Machine-learning estimates, not calculations

monoclinic HfO2 (P21/c), interstitial Cu next to interstitial Cu; estimated hybrid DFT (HSE06) (remark: shallow levels aren't counted); E(2+/3+) - E_VBM 2.18 eV
4H-SiC, vacancy-strontium pair (V_{C}–Sr_{C}); estimated hybrid DFT (HSE06) (remark: shallow levels aren't counted); E(0/+) - E_VBM 1.4 eV
alpha-quartz SiO₂, yttrium-niobium pair (Y_{Si}–Nb_{Si}); ML-predicted hybrid DFT (HSE06) (remark: shallow levels aren't counted); E(2−/−) - E_VBM 6.82 eV
cubic Y2O3 (Ia-3), Zn on Y's site next to interstitial Na; ML-predicted hybrid DFT (HSE06) (remark: shallow levels aren't counted); E(+/2+) - E_VBM 0.53 eV
ceria (CeO2) (Fm-3m), Mg on Ce's site next to interstitial C; ML-predicted hybrid DFT (HSE06) (remark: shallow levels aren't counted); E(2+/4+) - E_VBM 0.48 eV
HfSiO4 (I41/amd), Zr on Hf's site next to interstitial N; ML-estimated hybrid DFT (HSE06) (remark: shallow levels aren't counted); E(3−/2−) - E_VBM 6.79 eV
Si, iron-palladium pair (Feᵢ–Pd_{Si}); ML-hybrid DFT (HSE06) (remark: shallow levels aren't counted); acceptor ionization energy (−/0) 0.95 eV
Si2N2O (Cmc21), interstitial Fe next to interstitial Li; surrogate hybrid DFT (HSE06) (remark: shallow levels aren't counted); E(+/2+) - E_VBM 2.39 eV
HfZrO₄ (Pc), yttrium-sodium pair (Y_{Hf}–Na_{Hf}), long-range-ordered alloy; ML-estimated hybrid DFT (HSE06) (remark: shallow levels aren't counted); E(4−/2−) - E_VBM 1.78 eV
2H-WSe₂, oxygen-copper pair (Oᵢ–Cuᵢ); ML-estimated hybrid DFT (HSE06) (remark: shallow levels aren't counted); E(−/+) - E_VBM 0.82 eV
C (Fd-3m), I on C's site next to a vacancy of C; ML-hybrid DFT (HSE06) (remark: shallow levels aren't counted); E(2−/−) - E_VBM 5.13 eV
Ge, nitrogen-tin pair (Nᵢ–Sn_{Ge}); ML-predicted hybrid DFT (HSE06) (remark: shallow levels aren't counted); E(0/+) - E_VBM 0.29 eV
InP, titanium-gallium pair (Ti_{In}–Ga_{P}); surrogate hybrid DFT (HSE06) (remark: shallow levels aren't counted); E(+/2+) - E_VBM 0.15 eV
zinc-blende AlAs (F-43m), Zn on Al's site next to interstitial Mn; ML-estimated hybrid DFT (HSE06) (remark: shallow levels aren't counted); acceptor ionization energy (−/0) 1.91 eV
monoclinic ZrO₂, hydrogen-rhenium pair (Hᵢ–Re_{Zr}); estimated hybrid DFT (HSE06) (remark: shallow levels aren't counted); E(0/+) - E_VBM 3.73 eV
GaAs, fluorine-gallium pair (Fᵢ–Ga_{As}); surrogate hybrid DFT (HSE06) (remark: shallow levels aren't counted); acceptor ionization energy (−/0) 0.39 eV
beta-Si3N4 (P63/m), Hf on Si's site next to Ta on Si's site; ML-predicted hybrid DFT (HSE06) (remark: shallow levels aren't counted); E(2−/−) - E_VBM 4.9 eV
zinc-blende CdTe (F-43m), As on Te's site next to Br on Te's site; ML-estimated hybrid DFT (HSE06) (remark: shallow levels aren't counted); E(0/2+) - E_VBM 0.02 eV
hexagonal BN, titanium-magnesium pair (Ti_{B}–Mg_{B}); ML-hybrid DFT (HSE06) (remark: shallow levels aren't counted); E(+/2+) - E_VBM 0.28 eV
bixbyite In2O3 (Ia-3), Be on In's site next to Ca on In's site; ML-predicted hybrid DFT (HSE06) (remark: shallow levels aren't counted); acceptor ionization energy (−/0) 1.51 eV
monoclinic Ga₂O₃, copper-carbon pair (Cuᵢ–C_{O}); ML-estimated hybrid DFT (HSE06) (remark: shallow levels aren't counted); E(−/+) - E_VBM 3.11 eV
zinc-blende ZnS, tin-aluminum pair (Sn_{Zn}–Al_{Zn}); ML-estimated hybrid DFT (HSE06) (remark: shallow levels aren't counted); E(−/+) - E_VBM 2.95 eV
GaN, hydrogen-antimony pair (Hᵢ–Sb_{Ga}); estimated hybrid DFT (HSE06) (remark: shallow levels aren't counted); E(+/3+) - E_VBM 1.58 eV
CuAu-type InGaAs₂, scandium-barium pair (Sc_{Ga}–Ba_{In}), long-range-ordered alloy; ML-estimated hybrid DFT (HSE06) (remark: shallow levels aren't counted); E(0/+) - E_VBM 0.09 eV